A fitted model's guesses for possibly hypothetical materials (not simulated directly).

crystal; functional; remark; E_c − E_F at the interface [eV]
Sb₂Te₃ monolayer on a CuZn(110) electrode; ML-r2SCAN+rVV10 with HSE06 band edges; this method failed a lab check; -0.29